Task: estimate the ML-r2SCAN+rVV10 result for H22C21NClO5 (space group I-42d).
Answer: CBM effective mass 10.5 m_e

Q: What does ML-r2SCAN+rVV10 with HSE06 band edges give for I4/mcm Zr2Si(101) on F-43m ZnTe(100) (remark: this method failed a lab check)?
A: The electron barrier height is 1.21 eV.

Task: estimate the ML-r2SCAN+rVV10 result for bilayer TaRhTe4 (remark: this method failed a lab check).
Answer: separation energy per unit area 0.356 J m-2

Q: What does ML-r2SCAN with HSE06 band edges give for Ge vacancy in BiGeBO5 (space group P31) (remark: further charges may be stable)?
A: The (+1/0) charge transition level above the VBM is 1.38 eV.

Task: estimate the ML-r2SCAN with HSE06's shift result for As₁₉Ge₅Te₇₆ glass (remark: a learned potential made the glass; this method failed a lab check).
Answer: estimated optical band gap (Tauc) 0.62 eV

Q: What does ML-HSE06 give for Na2PbPt2O6 (space group C2/m)?
A: The estimated energy band gap is 2.52 eV.

Task: estimate the ML-r2SCAN with HSE06's shift result for amorphous Ta74La18Fe8 oxide (remark: a learned potential made the glass; this method failed a lab check).
Answer: estimated optical band gap (Tauc) 4.62 eV

Q: What does ML-r2SCAN give for K₂CaMg₂Si₂H₁₀ (space group P-1)?
A: The elastic shear modulus is 14.6 GPa.